A fitted model's guesses for possibly hypothetical materials.

We ran ML-r²SCAN+rVV10 on a-Al19.8Zn8.9Si7.3La4.4O59.7 (remark: a learned potential made the glass) and found that its modulus of elasticity is 104 GPa.